Estimated by a model fitted to DFT

alpha-Al2O3, Be at a site normally held by Al and O at an interstitial site side by side; ML-predicted HSE06; reaction energy gain for Be_Al(0) + O_i(+1) → Be_Al–O_i(+1) 1.53 eV
monoclinic HfO2 (P21/c), Na interstitial next to a single O interstitial; ML-estimated HSE06; binding energy (positive if they attract) (Na_i(+1) + O_i(0) → Na_i–O_i(+1)) 0.27 eV